Estimates, from a fitted model

For each compound: ML-estimated formation enthalpy [eV per atom]; ML-estimated mean atomic volume [Å³]
HfO8SeTeZr = -2.36 14.74
hexagonal Au2Pd (P6_222) = -0.08 16.15
SiBe13 = -0.03 8.60
Ti0.8H0.2N0.93 = -1.52 9.25
Al44Sr8 = -0.19 21.4
BF5Ni = -2.66 11.55
F14Sb3Tl5 = -2.13 18.96
FeN0.8736C0.0364 = -0.20 9.80
Ga2Zr2O7 = -3.05 11.16
BaCu12As6O28 = -1.28 12.15
Be2CdS3 = -1.01 17.27
Zn2O3 = -1.26 10.66
BH2I2N = -0.57 21.6
phosphorus monoxide = -1.60 16.57
Y0.6Mg0.4H1.9 = -0.56 10.79
O4.222Br0.2N0.8 = 0.01 15.09
Bi2Br7ClRb2 = -1.21 35.2
SiBF7 = -3.21 12.78
As4Ni3 = -0.29 15.03
PbICl = -0.92 31.2
Mg2Se7V2 = -0.88 22.5
Cs3NaO8W2 = -2.34 20.5
Ga5Gd3S12 = -1.46 21.7
iron(III) selenide = -0.35 18.20
Co0.09Ru0.91O2 = -1.11 10.34
GaISe = -0.71 31.9
NaZn2FeO4 = -1.76 12.62
Na0.04K0.96Te = -0.95 41.7
GaH4Li = -0.14 11.98
Mn3N2O12Sr2 = -1.82 12.44
Sc0.8LiMn1.2O4 = -2.58 9.80
I6IrRb2 = -0.86 39.0